Estimates, from a fitted model

For each compound: ML-estimated polycrystalline bulk modulus [GPa]; ML-estimated average atomic volume [Å³]; ML-estimated heat of formation [eV/atom]; ML-estimated thermal conductivity [W/m·K]
Ga<sub>6</sub>Se: 53 21.5 -0.21 10
V<sub>0.291</sub>Cr<sub>0.679</sub>Sb<sub>2</sub>: 82 21.6 -0.11 2.7
LiV<sub>2</sub>AgI<sub>4</sub>O<sub>4</sub>: 21.6 23.7 -1.42 1.2
Ta<sub>2</sub>Ti<sub>2</sub>N<sub>3</sub>: 284 11.14 -1.46 20
Bi<sub>2</sub>H: 37.4 22.9 0.12 16
SrCo(SiO3)2 (C2/c): 108 11.78 -2.90 3.5
Hg<sub>2</sub>Ga<sub>4</sub>GeSe<sub>10</sub>: 42.2 25.1 -0.58 0.9
Ca<sub>0.58</sub>Co<sub>0.42</sub>O: 117 12.41 -2.42 3.5
Nb<sub>6</sub>SnS<sub>4</sub>: 139 17.80 -0.86 4.5
PdCa0.94O1.7F0.3: 122 13.10 -2.08 3.0
K2AlSi4HO11: 50 13.70 -2.94 1.9
B6Ni12Sm: 200 10.22 -0.38 21
YBrO<sub>4</sub>: 70 14.51 -1.52 2.2
Cr<sub>50</sub>F<sub>2</sub>: 168 12.00 0.00 20
CrAsO<sub>4</sub> (chromium arsenate): 93 11.32 -1.83 9
NdHO<sub>2</sub>: 94 12.18 -2.81 3.1
Zr<sub>5</sub>Ge<sub>4</sub>: 131 18.92 -0.95 10
HSm<sub>2</sub>OsO<sub>6</sub>: 138 11.94 -2.54 2.0
Al<sub>0.1</sub>Fe<sub>0.9</sub>O<sub>2</sub>H: 135 8.68 -1.57 6.2
Mn7.6Ir0.4B: 139 11.82 -0.13 5.6
AgNb5O13: 196 11.57 -2.65 2.4
Cu(HS)<sub>2</sub>: 30.9 14.13 -0.22 3.5
Mg<sub>0.997</sub>Al<sub>1.99</sub>Zn<sub>0.003</sub>Fe<sub>0.01</sub>O<sub>4</sub>: 199 9.31 -3.42 14
Mn<sub>0.15</sub>Ti<sub>0.85</sub>Pt<sub>2</sub>: 236 15.07 -0.81 16